ML-r2SCAN, from the Fermi surface predicts that Ag$_3$Ca$_3$PSb$_2$ (P4/mbm) has a direction-averaged plasma frequency of 1.77 eV.
ML-r²SCAN gives P$_3$RuS$_6$ (P6$_3$22) a plasma energy of 1.29 eV.
ML-r²SCAN gives Y$_3$TiRu$_4$ intermetallic (P4/mmm) a plasma energy of 5.86 eV.
ML-r²SCAN gives Co$_4$Pt$_3$Sb (cobalt platinum antimonide) (R$\bar{3}$m) a plasma energy of 4.72 eV.
ML-r²SCAN predicts that ZrNi4Si2 (P42/mnm) has a plasma energy of 3.14 eV.
ML-r²SCAN gives Pt3AuTi4 (I4/mmm) a plasma energy of 4.33 eV.
ML-r²SCAN gives Eu$_2$ZnP$_2$ (europium zinc phosphide) (Cmc2$_1$) a plasma energy of 0.62 eV.
ML-r²SCAN predicts that Ta$_3$Ru$_5$ intermetallic (Pbam) has a plasma energy of 3.23 eV.
ML-r²SCAN gives YbNiSn (Pnma) a plasma energy of 2.97 eV.
ML-r²SCAN gives Fe$_{14}$CoIr intermetallic (P321) a plasma energy of 4.79 eV.
ML-r²SCAN predicts that Ge$_3$NbS$_2$ (P2$_1$2$_1$2) has a plasma energy of 2.92 eV.
ML-r2SCAN+rVV10 predicts that Sr$_3$Ag$_2$Zn$_2$Sb$_4$ (strontium silver zinc antimonide) (P$\bar{3}$m1) has a plasma energy of 0.60 eV.